intermetallic Ca$_9$Zn$_2$In$_{12}$Cu$_6$ [C2/m] | ML-r2SCAN meta-GGA | energy of formation -0.40 eV/atom
Rb3Sc4Te8 [R-3m] | ML-r2SCAN+rVV10 | energy of formation -1.37 eV/atom